Estimates from a network trained on simulations for known or invented materials.

When the junction between Cd<sub>x</sub>Mg<sub>1−x</sub>Te (x = 0.8125) and aluminum antimonide (substrate: MgSe<sub>0.3125</sub>Te<sub>0.6875</sub>(001)) is calculated with ML-HSE06 + spin-orbit coupling (remark: this method failed a lab check), the electron barrier from the first layer into the second is 0.37 eV.
When monoclinic NiFeV<sub>2</sub>O<sub>7</sub> (space group C2) is calculated with ML-HSE06, the electronic permittivity is 4.78.
When Cs2NpO4 (space group I4/mmm) is calculated with ML-r2SCAN, the mean lattice thermal conductivity with one isotope of each element at 300 K by the Boltzmann equation in r2SCAN is 3.8 W/(m K).
We ran ML-r²SCAN+rVV10 on monoclinic BaZnAl<sub>2</sub>S<sub>5</sub> (space group P2<sub>1</sub>) and found that its shear modulus is 21.9 GPa.
We ran ML-r2SCAN on the largely disordered Y<sub>3</sub>Ru/zirconia interface (remark: a learned potential made the glass) and found that its unrelaxed work of separation is 4.76 J/m².
When indium vacancy (V<sub>In</sub>) diffusion in orthorhombic InSi<sub>3</sub>N<sub>5</sub> (space group P2<sub>1</sub>2<sub>1</sub>2<sub>1</sub>) (ion charge: 3, path: the easiest) is calculated with ML-HSE06 on a learned potential's paths, the migration barrier is 1.66 eV.
When rhombohedral AsGaCr<sub>2</sub>O<sub>6</sub> (space group R3) is calculated with ML-r²SCAN+U, the electron effective mass is 2.32 m_e.
We ran ML-r²SCAN+U on orthorhombic Li<sub>2</sub>FeF<sub>4</sub> (space group Pmmm) (remark: without LO-TO splitting) and found that its highest zone-center phonon is 512 cm-1.
We ran ML-r2SCAN on trigonal La<sub>3</sub>O<sub>4</sub>Br (space group P-31m) and found that its electronic permittivity is 4.07.
When WSSe monolayer (Se side down) contacted by cobalt(0001) is calculated with ML-r²SCAN+rVV10, the unrelaxed work of separation is 0.94 J/m².
We ran ML-r²SCAN+rVV10 with HSE06 band edges on monoclinic bismuth vanadate (110)/silicon carbide (100) (F-43m) and found that its valence offset (film less substrate) is -1.36 eV.
We ran ML-HSE06 on the (21-31) surface of H7Si14C14O3 (space group R-3) (from the bulk band edges) and found that its ionization potential is 6.29 eV.
We ran ML-r2SCAN on Hf6BiTe (space group P4/mmm) and found that its plasma frequency is 3.47 eV.
When triclinic C<sub>12</sub>H<sub>13</sub>ClO<sub>4</sub> (space group P-1) is calculated with ML-r²SCAN+rVV10, the estimated band gap is 3.05 eV.
When Tl2HgBaO4 (space group P4/mmm) is calculated with ML-r2SCAN, the shear modulus is 25.0 GPa.
We ran ML-r2SCAN on the Y<sub>5</sub>Ge<sub>3</sub>/zinc oxide (10-10) interface and found that its interface energy is -3.76 J/m².